Crystal & Symmetry & Case & Functional & Remark & Result \\
\hline
Cs$_{2}$VICl$_{5}$ & I4mm & - & ML-HSE06 & - & predicted VBM–CBM gap 1.7 eV \\
Y8Ni2Ru & C2/m & - & ML-r2SCAN & - & predicted VBM–CBM gap 0.0 eV \\
Ru$_{3}$Cu in contact with a-HfSiO$_{4}$ & - & - & ML-r2SCAN & a learned potential made the glass & unrelaxed W$_{sep}$ 1.0 J/m² \\
YFeF5 & C2/c & - & ML-HSE06 & - & ε$_{∞}$ 2.1 \\
Hg$_{3}$Bi$_{4}$ & R-3m & - & ML-r2SCAN & - & E$_{f}$ 0.1 eV per atom \\
Ti$_{35}$Ge$_{31}$Se$_{34}$ glass & - & - & ML-r²SCAN+rVV10 & a learned potential made the glass & mass density (ρ) 5.0 g/cm3 \\
TiVGe$_{2}$ & Immm & - & ML-r2SCAN & - & E$_{f}$ -0.5 eV per atom \\
Sb$_{6}$Mo$_{3}$As$_{4}$P$_{2}$ & I-4m2 & - & ML-HSE06 with spin-orbit coupling where it matters, averaged at 300 K, over all directions & - & avg. m$_{h}$* at the HSE06 level 0.5 m₀ \\
CuZn(110) on NaF(110) (rock salt structure) & - & - & ML-r²SCAN+rVV10 with HSE06 band edges & - & Schottky barrier to the conduction band 3.4 eV \\
Y2AgSi3 & Pm-3n & - & ML-r2SCAN & - & ω$_{p}$ 3.2 eV \\
BaPd$_{2}$S$_{3}$ & P-3m1 & - & ML-r2SCAN & - & shear modulus 20 GPa \\
film of SrPd$_{2}$(111) (Fd-3m) on K$_{2}$S$_{3}$(010) (Cmc2$_{1}$), lattice match 3 & - & - & ML-r²SCAN+rVV10 with HSE06 band edges & this method failed a lab check & Schottky barrier to the conduction band 0.4 eV \\
Ta$_{10}$H$_{11}$Cl$_{2}$NO$_{2}$ & Pc & - & ML-r²SCAN+rVV10 & - & shear modulus 40 GPa \\
Y$_{4}$CoRu & C2/c & - & ML-r2SCAN & - & bulk modulus K 58 GPa \\
NiSN$_{4}$·H$_{2}$N & C2/c & - & ML-r²SCAN+U and HSE06 & - & static dielectric constant 5.5 \\
Al$_{0.53}$Te$_{0.47}$O$_{0.904}$N$_{0.554}$ glass & - & - & ML-r2SCAN & a learned potential made the glass & ΔE$_{f}$ -1.7 eV per atom \\
Fe$_{3}$Co$_{2}$Rh & P4/mmm & - & ML-r2SCAN & - & bulk modulus K 207 GPa \\
Ni3TeSeS & Pnma & - & ML-r²SCAN and r²SCAN+rVV10 & - & static dielectric constant 18 \\
YZr$_{2}$N$_{3}$ & I4/mmm & (100) surface & ML-r2SCAN & - & work function Φ 1.7 eV \\
Si$_{0.71875}$Ge$_{0.28125}$–Ge$_{0.96875}$Sn$_{0.03125}$ heterointerface, (001) orientation, at the in-plane lattice constant of GaAs & - & - & ML-HSE06 with spin–orbit coupling & this method failed a lab check & conduction band discontinuity ΔE$_{c}$ (positive if higher in Ge$_{0.96875}$Sn$_{0.03125}$) 0.4 eV \\
Y$_{0.43}$Si$_{0.44}$Al$_{0.13}$O$_{1.23}$N$_{0.327}$ glass & - & - & an ML model of a learned potential & - & mass density (ρ) 3.9 g/cm3 \\
ScRh$_{3}$ contact on Ge(110) & - & - & ML-r²SCAN with HSE06 band edges & this method failed a lab check & Schottky barrier to the conduction band 0.6 eV \\
KLaGeSe$_{4}$ & P2$_{1}$ & - & ML-r2SCAN & - & static dielectric constant 11 \\
ordered Ge$_{3}$Sb$_{1.5}$As$_{0.5}$ & Pm & - & ML-HSE06 & - & E$_{f}$ 0.1 eV per atom \\
Y in the Pt matrix (T = 550 K) & - & - & ML-r2SCAN & - & segregation free energy at grain boundaries (ΔF$_{seg}$) -0.7 eV \\
lithium hexafluoroarsenate & R-3 & hydrogen interstitial defect & ML-HSE06 & further charges may be stable & ε(1+/0) − E$_{v}$ 5.8 eV \\
RbS$_{3}$Ta & Cmc2$_{1}$ & - & ML-HSE06 & - & predicted VBM–CBM gap 1.2 eV \\
SrAg$_{9}$Al$_{2}$ & I4$_{1}$/amd & (211) surface & ML-r2SCAN & - & γ$_{surf}$ 1.0 J/m² \\
MnCo3Si2Se9 & P21/m & - & ML-r²SCAN+rVV10 & - & ω$_{p}$ 1.2 eV \\
Sr0.5Ca0.5ZrO3/BaZrO3 on PbTiO3(001) & - & - & an ML model of a dielectric-dependent hybrid with spin–orbit coupling & this method failed a lab check & valence band discontinuity ΔE$_{v}$ (positive if higher in Sr$_{0.5}$Ca$_{0.5}$ZrO$_{3}$) -0.1 eV \\
NbNi$_{2}$As$_{3}$ & P-3m1 & (10-10) surface & ML-r²SCAN+rVV10 & - & work function Φ 5.0 eV \\
PbHfO3/KTaO3 on PbTiO3(001) & - & - & an ML model of a dielectric-dependent hybrid with spin–orbit coupling & this method failed a lab check & conduction band discontinuity ΔE$_{c}$ (positive if higher in KTaO$_{3}$) -0.4 eV \\